Compound & Symmetry & System & Functional & Formation energy [eV] \\
\hline
VCo & Pm$\bar{3}$m & neutral cobalt vacancy, Co-rich & ML-DFT-r2SCAN & 2.04 \\
ordered Ba$_{0.5}$Sr$_{0.5}$MgTaN$_3$ & P2$_1$/m & neutral nitrogen vacancy, N-rich & ML-DFT-r2SCAN & 3.52 \\
NbP$_2$ & Cmc2$_1$ & neutral niobium vacancy, Nb-rich & ML-DFT-r2SCAN & 5.05 \\
Cs$_2$ZnSiS$_4$ & Pmn2$_1$ & neutral sulfur vacancy, S-rich & ML-DFT-HSE06 & 2.90 \\
Sc$_7$B(AsO$_4$)$_8$ & P$\bar{4}$m2 & neutral oxygen vacancy, O-rich & ML-DFT-r2SCAN & 2.03 \\
Mo3Se4 & R-3 & neutral Mo vacancy, Mo-rich & ML-DFT-r2SCAN & 2.41 \\
Ti$_3$Hf$_2$O & P4$_1$32 & neutral titanium vacancy, Ti-rich & ML-DFT-r2SCAN & 2.45 \\
SnBaF5 & #15 & neutral Ba vacancy defect (VBa), Ba-rich & ML-DFT-r2SCAN & 9.77 \\
NaCeS$_2$ & R$\bar{3}$m & neutral sulfur vacancy, S-rich & ML-DFT-r2SCAN & 4.96 \\
Ba$_3$NBr$_3$ & C2/m & neutral nitrogen vacancy, N-rich & ML-DFT-r2SCAN & 2.09 \\
HfGeO4 & I41/amd & neutral O vacancy, O-rich & ML-DFT-r2SCAN & 4.05 \\
Mg$_7$Be$_2$As$_3$N$_{11}$ & P$\bar{1}$ & neutral nitrogen vacancy, N-rich & ML-DFT-r2SCAN & 1.83 \\
Ba$_2$AlSbSe$_2$ & Pnma & neutral selenium vacancy, Se-rich & ML-DFT-HSE06 & 3.97 \\
In7AlSb8 & F-43m & neutral Sb vacancy, Sb-rich & ML-r2SCAN+rVV10 & 2.67 \\
Sb2O2(SO3) & Aem2 & neutral S vacancy, S-rich & ML-DFT-r2SCAN & 4.32 \\
HfGe$_3$Se$_4$S$_4$ & P1 & neutral sulfur vacancy, S-rich & ML-DFT-r2SCAN & 1.54 \\
Mg$_3$Al$_2$N$_4$ & R$\bar{3}$c & neutral nitrogen vacancy, N-rich & ML-r2SCAN+rVV10 & 4.54 \\
ZrNbSn$_2$ & R$\bar{3}$m & neutral tin vacancy, Sn-rich & ML-DFT-r2SCAN & 1.78 \\
Ag$_2$CdSiTe$_2$Se$_2$ & Fmm2 & neutral selenium vacancy, Se-rich & ML-r2SCAN+rVV10 & 2.09 \\
SrMg$_2$RuH$_8$ & P$\bar{3}$m1 & neutral magnesium vacancy, Mg-rich & ML-r2SCAN+rVV10 & 3.74 \\
Li$_4$Ta$_3$VO$_{12}$ & R3 & neutral lithium vacancy, Li-rich & ML-DFT-r2SCAN & 5.26 \\
Mg$_5$Pr$_2$O$_{12}$ & C2/m & neutral magnesium vacancy, Mg-rich & ML-DFT-r2SCAN & 7.37 \\
Ba$_3$Si$_2$ & Amm2 & neutral barium vacancy, Ba-rich & ML-DFT-r2SCAN & 1.28 \\
Ba$_2$Nd$_4$Sm$_2$Nb$_2$Al$_2$O$_{19}$ & P$\bar{1}$ & neutral aluminum vacancy, Al-rich & ML-DFT-r2SCAN & 11.02 \\